Values estimated by a neural network for possibly hypothetical materials (not first-principles results).

Mg2TeS [R3c]
functional: ML-r2SCAN with spin–orbit coupling
valence-band spin splitting Δv: 0.03 meV

Ba4N2HBr [R-3m]
functional: ML-r2SCAN with spin–orbit coupling
valence-band spin splitting Δv: 0.00 meV

In2(TeO3)3 [P63/m]
functional: ML-r2SCAN with spin–orbit coupling
valence-band spin splitting Δv: 0.00 meV

K2ZrO2(O2) [Pbcn]
functional: ML-r2SCAN with spin–orbit coupling
valence-band spin splitting Δv: 0.00 meV

Li2In2TePb4S10 [Pc]
functional: ML-r2SCAN with spin–orbit coupling
valence-band spin splitting Δv: 4.32 meV

Na2PaVCl12 [P-1]
functional: ML-r2SCAN with spin–orbit coupling
valence-band spin splitting Δv: 0.00 meV

Fr2TlInBr4 [P2/m]
functional: ML-r2SCAN with spin–orbit coupling
valence-band spin splitting Δv: 0.00 meV

CsNaPtSe3 [Cmcm]
functional: ML-r2SCAN with spin–orbit coupling
valence-band spin splitting Δv: 0.00 meV